These calculated values have been blurred a little, so none is exact

Formula  Space group  System  Functional  Complex binding energy, Ca_Ga(0) + v_N(+2) → Ca_Ga–v_N(+2) [eV]
wurtzite GaN  P63mc  Ca on Ga's site next to a vacancy of N  approximate HSE06  2.23